About these data: all values are estimated by a machine-learned model of the named method and are neither calculated nor measured. Some random noise has been added.

In the ML-estimated r2SCAN description of the C_Ge substitutional defect at the buried interface of Gd5Si3 (relaxed from COD 1533596)-covered Ge(111) (remark: an idealized interface), the interfacial segregation energy (energy at the preferred interface site, taking the semiconductor interior as zero) is about -1.45 eV.
The ML-estimated HSE06 result for the E_bind for neutral defects (energy cost of separating the pair) of Fe on Ge's site next to interstitial Ag in zinc-blende SiGe (F-43m, an ordered alloy) is 1.5 eV.
Result for the Au/Si(110) interface with an extra W atom between lattice sites (remark: an idealized interface), ML-estimated r2SCAN level, energy of segregation (dopant at the optimal interface site minus dopant in the semiconductor): -1.4 eV.
For the Ag(111)/ζ-Fe2N-type W2C(101) interface with O at 10.6 atoms per nm² (remark: this method has passed no lab check, and failed one on pairs that react), the interfacial work of separation at the ML-estimated r²SCAN+rVV10 level of theory is about 0.8 J/m^2.
The relaxed work of adhesion that ML-estimated r2SCAN assigns to an overlayer of Cd(0001) on HfO2(110) (polar orthorhombic hafnia type) with an amount of C equivalent to 0.75 ML at the buried interface (remark: not checked against measurements) is 0.6 J/m^2.
Within the ML-estimated r2SCAN approximation, the relaxed separation work for a layer of Li(110) on a substrate of wurtzite-type AlN(11-20) with 1.1e15 atoms/cm² of Cl sandwiched between them (remark: not checked against measurements) takes the value 1.34 J/m^2.
